Crystal  Method  Remark  Interfacial work of separation [J m-2]
YGa$_2$(11$\bar{2}$0)/HgCdTe$_2$(001) [zincblende (100)] interface  ML-r2SCAN+rVV10  this method failed a lab check  1.09
AlGa$_3$N$_4$(010) [wurtzite (11-20)]/V$_3$B$_4$(110) interface  ML-r2SCAN+rVV10  this method failed a lab check  2.59
In(110)/RuB$_2$(110) interface  ML-r2SCAN+rVV10  this method failed a lab check  1.91
MgPd(100)/YSb(100) interface  ML-r2SCAN+rVV10  this method failed a lab check  2.20
HfH$_2$(101)/Ta$_2$C(0001) interface, coincidence cell 2  ML-r2SCAN+rVV10  this method failed a lab check  3.77
CoSn(0001)/MnPt(110) interface  ML-r2SCAN+rVV10  this method failed a lab check  3.75
AuSn$_4$(010)/LaNi$_2$(110) interface  ML-r2SCAN+rVV10  this method failed a lab check  2.42
Mg(0001)/NdRhO$_3$(100) interface  ML-r2SCAN+rVV10  this method failed a lab check  3.00
V$_3$S(100)/Ag$_2$BaSnS$_4$(100) interface  ML-r2SCAN+rVV10  this method failed a lab check  1.95
P-3m1 CaCd2P2(0001) on R-3m NaLuS2(10-14)  ML-r2SCAN+rVV10  this method failed a lab check  0.77
Pm-3m ThTe(110) on Fd-3m LaMg2(100)  ML-r2SCAN+rVV10  this method failed a lab check  1.52
Sc$_5$Ge$_3$(10$\bar{1}$1)/InP(110) interface, coincidence cell 2  ML-r2SCAN+rVV10  this method failed a lab check  2.01
CoF$_2$(100)/GeAsSe(001) interface  ML-r2SCAN+rVV10  this method failed a lab check  0.28
K(110)/Cr$_2$AlC(10$\bar{1}$0) interface  ML-r2SCAN+rVV10  this method failed a lab check  0.87
Pa-3 MgSe2(110) on Pm-3m Ca3SnO(110)  ML-r2SCAN+rVV10  this method failed a lab check  1.71
P63mc CdS(11-20) on Cmce KO(111)  ML-r2SCAN+rVV10  this method failed a lab check  0.28
KNO$_3$(11$\bar{2}$0)/PdSe(100) interface  ML-r2SCAN+rVV10  this method failed a lab check  0.28
MoC(10$\bar{1}$0)/Co$_2$B(101) interface  ML-r2SCAN+rVV10  this method failed a lab check  4.80
MnO$_2$(100)/LiF(100) interface, coincidence cell 2  ML-r2SCAN+rVV10  this method failed a lab check  0.45
F-43m GaP(100) on P4mm BaTiO3(110)  ML-r2SCAN+rVV10  this method failed a lab check  1.18
RbTmO$_2$(10$\bar{1}$1)/AlAs(110) interface  ML-r2SCAN+rVV10  this method failed a lab check  0.91
hexagonal GaN(11$\bar{2}$0)/triclinic HfZrO$_4$(001) [baddeleyite (001)] interface  ML-r2SCAN+rVV10  this method failed a lab check  2.88
TiSi$_2$(010) [Fddd]/RbI(100) interface  ML-r2SCAN+rVV10  this method failed a lab check  0.39
BaMg$_2$As$_2$(0001)/La$_2$Zr$_2$O$_7$(110) interface  ML-r2SCAN+rVV10  this method failed a lab check  0.85
Bi$_2$Al$_4$O$_9$(001)/ZnAs(010) interface  ML-r2SCAN+rVV10  this method failed a lab check  0.51
Pnma GeS(100) on Pnma Sr2Si(100), fit 2  ML-r2SCAN+rVV10  this method failed a lab check  1.08
Si$_2$CN$_4$(100)/CaSb$_2$O$_6$(10$\bar{1}$2) interface  ML-r2SCAN+rVV10  this method failed a lab check  1.60
Fm-3m HfN(100) on I-42m Cu2CdSnS4(103)  ML-r2SCAN+rVV10  this method failed a lab check  2.04
LuPd(110)/LaS(100) interface  ML-r2SCAN+rVV10  this method failed a lab check  1.40
I4/mcm TiSb2(110) on I4/mmm Sr2TiO4(001), fit 2  ML-r2SCAN+rVV10  this method failed a lab check  0.89
AgAuF$_4$(100)/AlP(111)A interface  ML-r2SCAN+rVV10  this method failed a lab check  3.46
P-6m2 WC(10-10) on R-3m LaCuO2(01-12)  ML-r2SCAN+rVV10  this method failed a lab check  1.38